According to ML-HSE06, Ni6Tl3Al4Na2O15 (R3m) has an estimated bandgap energy of 0.20 eV. At the ML-HSE06 level, FeAgSrF6 (P-31c) shows an estimated bandgap energy of 3.61 eV.